Estimates for ideal, clean interfaces

According to ML-estimated r2SCAN+rVV10, a Ce (001) coating on MnP-type PtSi (111) (remark: this method has passed no lab check, and failed one on pairs that react) has a work of separation of 3.36 J/m². According to ML-estimated r2SCAN+rVV10, PtTe (0001) grown on V3Si (100) has a work of separation of 2.2 J/m². According to ML-estimated r2SCAN+rVV10, ZnIn2Se4 (001) grown on PbS (100) has a work of separation of 0.79 J/m². According to ML-estimated r2SCAN+rVV10, Pm-3m FeNi3(111) on P63/mmc Na3P(10-10) (remark: this method failed a lab check: work of separation) has a work of separation of 1.39 J/m². According to ML-estimated r2SCAN+rVV10, a Pb (111) coating on rock salt-type HfN (110) (remark: this method has passed no lab check, and failed one on pairs that react) has a work of separation of 1.99 J/m². At the ML-estimated r2SCAN+rVV10 level, PdSi (011) grown on TiO2 (101) [P42/mnm] (remark: this method failed a lab check: work of separation) shows a work of separation of 1.47 J/m². At the ML-estimated r2SCAN+rVV10 level, orthorhombic perovskite BaTiO3 (100) grown on Al5C3N (0001) shows a work of separation of 1.81 J/m². According to ML-estimated r2SCAN+rVV10, Fm-3m La(111) on Pm-3m CoGa(110) has a work of separation of 2.77 J/m².